Output of a DFT surrogate for materials that may not exist:

Crystal	Symmetry	Functional	Mean electron mass [electron masses]
triclinic MoCrMnO$_6$	P$\bar{1}$	ML-r2SCAN+U	4.2
triclinic Ba$_3$Cs$_4$O$_6$	P$\bar{1}$	ML-r2SCAN+U	0.98
Sn2(PO4)Cl	P-1	ML-r2SCAN+rVV10	0.73
monoclinic C$_9$H$_8$ClMnN$_3$O$_3$	Cc	ML-r2SCAN+rVV10	7.2